crystal, space group, theory, K_0 [GPa]
tetragonal calcium palladium iridium germanide Ca2Pd3IrGe4, "P-4m2, #115", ML-r2SCAN, 110
Na2CdSnS4, I-42m, ML-r2SCAN+rVV10, 33
Y6Si2B, P-62m, ML-r2SCAN, 67
orthorhombic La2SiTe5, "Pbam, #55", ML-PBEsol, 53